Output of a DFT surrogate for possibly hypothetical materials (not first-principles results):

Crystal  Space group  Case  Theory  Remark  Result
tetragonal BeZnSi2P4  I-4  Ga substitutional on Zn (Ga_Zn), growth conditions most conducive to defect formation  ML-r²SCAN with HSE06 band edges  further charges may be stable  formation energy (E_F = E_g/2) -0.10 eV
monoclinic Li3LuI6  C2  -  ML-r²SCAN+rVV10  -  effective mass of electrons 1.10 m_0
tetragonal CaMoRuP2  I-4m2  -  ML-r2SCAN  -  shear modulus 47.3 GPa
rhombohedral SrThO3  R3c  neutral O-site vacancy (V_O), under oxygen-rich conditions  ML-r2SCAN  -  defect formation energy 7.04 eV
Bi(0001) on NaF(110) (rock salt structure)  -  -  ML-r²SCAN+rVV10 with HSE06 band edges  -  n-SBH 4.17 eV
rhombohedral MgGa2Se2S2  R-3m  Al substitutional on Mg (Al_Mg), growth conditions most conducive to defect formation  ML-r²SCAN+rVV10 with HSE06 band edges  further charges may be stable  formation energy (E_F = E_g/2) -0.49 eV
F-43m SiGe(110) on Pbcn Rh2O3(001)  -  -  ML-r²SCAN+rVV10  this method failed a lab check  separation work 3.05 J m⁻²
orthorhombic SrCaCuAgSb4  Cmme  -  ML-r²SCAN+rVV10  -  heat of formation -0.58 eV per atom
monolayer WSi2N4 on Ni(111)  -  -  ML-r²SCAN+rVV10  -  energy per unit area to separate the interface into unrelaxed slabs 0.51 J m⁻²
amorphous SiO2/HfO2 gate stack with 3.6×10¹⁴ cations/cm² in its 50% Be–50% La oxide dipole layer  -  -  ML-r2SCAN  a learned potential made the glass; this method failed a lab check; the HfO2 is largely crystalline  threshold voltage shift ΔV_th -0.354 V
monoclinic Hf2Ta4C3As3  C2/c  -  ML-r2SCAN  -  predicted energy band gap 0.00 eV
amorphous Si92Ti8 oxynitride with 23% N  -  -  ML-r2SCAN  a learned potential made the glass  form. energy -2.42 eV per atom
fcc Ga  -  dilute La impurity  ML-r2SCAN  -  E_sol relative to the pure solute element -0.77 eV
triclinic Zr3Cd2In3Ag3S14  P-1  -  ML-r²SCAN+rVV10  -  effective mass of electrons 0.81 m_0
cubic Y2O3(110) on a cubic In2O3(110) substrate  -  -  ML-r²SCAN+rVV10  this method failed a lab check  separation work 3.04 J m⁻²
rhombohedral Co2PdWF12(01-12)  R-3  from the bulk band edges  ML-HSE06  -  ionization potential 8.56 eV
TiGeO4  I41/a  Ti migration by the interstitial mechanism, charge: 4, path: the easiest  ML-HSE06 on a learned potential's paths  -  migration barrier 2.15 eV
δ-Ni2Si(101)/monoclinic AlWO4(20-1) stack  -  -  ML-r²SCAN+rVV10 with HSE06 band edges  this method failed a lab check  n-SBH 0.39 eV
amorphous Al64H24Si12 at 1.892 g/cm³  -  -  ML-r²SCAN+rVV10  a learned potential made the glass  energy of formation from the elements 0.07 eV per atom
amorphous Si-Al-Y-O-N (cation ratio Si:Al:Y = 60:23:17, N/(N+O) = 0.05)  -  -  ML-r2SCAN  a learned potential made the glass  predicted band gap including tail states 4.19 eV
cubic LuNiSb(110) on a rhombohedral NiBr2(0001) substrate  -  -  ML-r²SCAN+rVV10  this method failed a lab check  separation work 0.63 J m⁻²
orthorhombic Ti18Al3In8  Pmm2  -  ML-r2SCAN  -  predicted energy band gap 0.00 eV
orthorhombic MgGe2Se5  Pnma  antisite Mg on the Se sublattice (Mg_Se)  ML-r²SCAN+rVV10 with HSE06 band edges  further charges may be stable  transition level ε(0/1-) measured from the VBM 1.52 eV
orthorhombic V3B4(001)/orthorhombic AlGaN2(110) [wurtzite (10-10)] stack, fit 3  -  -  ML-r²SCAN+rVV10 with HSE06 band edges  this method failed a lab check  n-SBH 1.77 eV